According to ML-r2SCAN + SOC, Ca6PbO8 in Fm-3m has a CB spin-splitting coefficient α of 0.000 eV Å.
According to ML-r2SCAN + SOC, La10Mg5Te12S8 in P63mc has a CB spin-splitting coefficient α of 0.072 eV Å.
According to ML-r2SCAN + SOC, K14Rb7Be3Sb2P11 in P3121 has a CB spin-splitting coefficient α of 0.062 eV Å.
According to ML-r2SCAN + SOC, Hf8H14N4O6P2 in P-1 has a CB spin-splitting coefficient α of 0.000 eV Å.